# Approximate values from a learned model for materials that may not exist (not first-principles results)

| crystal | space group | case | functional | ionization potential [eV] |
|---|---|---|---|---|
| RaBaCaIrO<sub>6</sub> | No. 216 | (110) surface | ML-r2SCAN | 4.6 |
| Zn2OS | Pna21 | (210) surface | ML-r2SCAN+rVV10 | 6.4 |